entry: Y0.85In0.15Br3 | ML-estimated E_g | 2.91 eV

The ML-estimated Debye temperature θ_D of Ta7P4, for what it's worth, is 333 K.

CrBa2SbO6 (I4/m) (ML-estimated lattice constant a: 6.82 Å)

The ML-estimated band gap energy shown by ScYP2O8 is 7.1 eV.